Surrogate-model predictions

Calculations on Mg on Al's site next to interstitial Li in wurtzite AlN (space group P63mc) with estimated HSE06 yield an Eb for neutral pair from neutral constituents (positive if bound) of 5.73 eV.
With ML-HSE06, we obtain for Re on Zn's site next to interstitial K in wurtzite ZnO (space group P63mc) an Eb for neutral pair from neutral constituents (positive if bound) of -0.42 eV.
Calculations on the K-Se pair (K_i–Se_Sb) in zincblende GaSb with estimated HSE06 yield an Eb for p-type limit, EF = Ev (positive if bound) of -0.21 eV.
With estimated HSE06, we obtain for Si on Hf's site next to Si on O's site in HfO2 (space group Pca21) an Eb for neutral pair from neutral constituents (positive if bound) of 2.41 eV.
Calculations on the W-Li pair (WGa–LiGa) in β-Ga2O3 (space group C2/m) with surrogate HSE06 yield an Eb for Fermi level at the host's own trapped hole's level (positive if bound) of -0.2 eV.
With estimated HSE06, we obtain for the Hf-As pair (HfY–AsO) in cubic Y2O3 an Eb for As_O′ + Hf_Y• → (As_O–Hf_Y)× (positive if bound) of 0.87 eV.
With ML-estimated HSE06, we obtain for the W-Sn pair (WAl–SnAl) in θ-Al2O3 (space group C2/m) an Eb for Sn_Al• + W_Al•• → (Sn_Al–W_Al)••• (positive if bound) of -0.93 eV.
With ML-HSE06, we obtain for Mn on C's site next to S on C's site in 4H-SiC an Eb for Mn_C′ + S_C× → (Mn_C–S_C)′ (positive if bound) of 0.57 eV.